Estimated by a model fitted to DFT

Formula; Theory; Remark; Work of separation [J/m²]
Bi4O7(010) [P-1]/KMgF3(100) [Pm-3m] interface; surrogate r2SCAN+rVV10; -; 0.27
Fm-3m Cu(111) on F-43m ScPdSb(100); surrogate r2SCAN+rVV10; this method failed a lab check: work of separation; 1.95
V(111) [Im-3m]/HfSi2(021) [Cmcm] interface; surrogate r2SCAN+rVV10; -; 4.75
Be(0001)/ZrO2(111) (baddeleyite type); surrogate r2SCAN+rVV10; this method failed a lab check: a work of adhesion's change between two substrates; 1.19
Tc(0001) [P63/mmc]/TiGe2(111) [Fddd] interface; surrogate r2SCAN+rVV10; -; 3.35
FePt(001) [P4/mmm]/NbAu2(11-20) [P6/mmm] interface; surrogate r2SCAN+rVV10; -; 4.78
YSF(0001) [P63/mmc]/BaS3(100) [P-421m] interface; surrogate r2SCAN+rVV10; -; 1.28
Cu6Sn5(100) [C2/c]/HfO2(110) [Pca21] interface; surrogate r2SCAN+rVV10; this method failed a lab check: work of separation; 0.95
W(100) [Im-3m]/TbHg(110) [Pm-3m] interface; surrogate r2SCAN+rVV10; -; 3.46
Pnma TiB(001) on P-31m CdAs2O6(10-10); surrogate r2SCAN+rVV10; this method failed a lab check: work of separation; 4.91
Ti2AlN(0001) [P63/mmc]/YNi2(111) [Fd-3m] interface; surrogate r2SCAN+rVV10; -; 3.7
Ce(001)/C40-structured VSi2(0001); surrogate r2SCAN+rVV10; this method has passed no lab check, and failed one on pairs that react; 2.97
MgAg(100) [Pm-3m]/KO(110) [Cmce] interface; surrogate r2SCAN+rVV10; this method failed a lab check: work of separation; 0.76
Pb(001) on SnO(001) (litharge structure); surrogate r2SCAN+rVV10; this method failed a lab check: a work of adhesion's change between two substrates; 0.32
TiCoSb(110) [F-43m]/RbI(110) [Fm-3m] interface; surrogate r2SCAN+rVV10; -; 0.65
VFeSb(110) [F-43m]/Pb2O3(10-1) [P21/c] interface; surrogate r2SCAN+rVV10; -; 3.58